Rough figures, taken from calculations and perturbed at random.

Going by approximate r2SCAN+rVV10 with HSE06 band edges, the electron barrier from SnS2 into MgCl2 for the 2D heterostructure MgCl2/SnS2 should be about 3.3 eV.
The approximate PBE0 functional places the (0/2−) thermodynamic transition level above the valence band edge for a defect pair of Ge substituting for Si and Ge substituting for Si in α-quartz SiO2 (remark: Ge_Si–Ge_Si(-2) has rearranged away from the named sites; some electrons of Ge_Si–Ge_Si(-2) may be the host's own; the host may rearrange around Ge_Si–Ge_Si(-2)) at about 7.39 eV.
We consider ZnGa2Te4(100)/ThOSe(001), for which the approximate r2SCAN+rVV10 with HSE06 band edges hole barrier from ZnGa2Te4 into ThOSe is 0.2 eV.
Applied to Al on Si's site next to B on Si's site in diamond cubic Si (Fd-3m) (remark: Al_Si–B_Si(0) may not be converged), approximate DFT-HSE06 gives the (0/−) thermodynamic transition level below the conduction band edge as about 1.3 eV.
The predicted segregation energy from bulk Si0.75Ge0.25 for Cu as an interstitial at the interface of Si0.75Ge0.25 on Si(001) (1.69×10¹⁴ per cm²) (remark: the alloy is an ordered stand-in), using approximate DFT-r2SCAN, is -0.18 eV.
[approximate DFT-r2SCAN] The intergranular segregation free energy for O in Pt at 700 K is about -0.5 eV.
System: P42/nmc HfO2(001) on P-4m2 Si3Ge(110) [diamond structure (100)]; functional: approximate r2SCAN+rVV10 with HSE06 band edges; electron barrier from Si3Ge into HfO2: about 0.6 eV.
As for a defect pair of a vacant Zn site and In substituting for Zn in ZnSe, the pairing energy (neutral pair from neutral constituents, positive if bound) with approximate DFT-HSE06 comes out at 2.72 eV.
We consider a defect pair of O substituting for N and Mn substituting for Ga in GaN, for which the approximate DFT-HSE06 (2+/+) thermodynamic transition level above the valence band edge is 0.49 eV.
The approximate DFT-HSE06 result for the pairing energy (Fermi energy at the conduction band edge, positive if bound) of a defect pair of Si substituting for Al and C substituting for O in α-Al2O3 (remark: some electrons of Si_Al(-3) may be the host's own) is about 0.55 eV.
Here the electron barrier from In0.0625Al0.9375As0.6875P0.3125 into Al0.375Ga0.625As for the In0.0625Al0.9375As0.6875P0.3125/Ga0.625Al0.375As heterojunction, coherently strained to (001)-oriented GaAs is given by approximate HSE06 with spin–orbit coupling as 0.52 eV.
For Y on La's site next to a vacancy of O in hexagonal La2O3 (P-3m1), the pairing energy (Fermi energy at mid-gap, positive if bound) expected from approximate DFT-HSE06 is 0.18 eV.
For a substitutional Te impurity (Ge or Si site) at the Si0.75Ge0.25-on-Si(110) interface (2D concentration of 1.19×10¹⁴ atoms per cm²) (remark: the alloy is an ordered stand-in), approximate DFT-r2SCAN gives the E(Si site, bulk Si0.75Ge0.25) − E(main interface site) as about 0.07 eV.
Using approximate DFT-r2SCAN, we find that the energy change on moving the impurity from bulk silicon to the interface for the Si0.5Ge0.5/Si(110) interface containing Li interstitials (2D concentration of 1.19×10¹⁴ atoms per cm²) (remark: the alloy is an ordered stand-in) is -0.08 eV.
